Within ML-HSE06 hybrid DFT, a-La₀.₆₅Si₀.₃₅OxNy (N/(N+O) = 0.3) (remark: a learned potential made the glass) is found to have an estimated energy gap including band tails of 3.9 eV.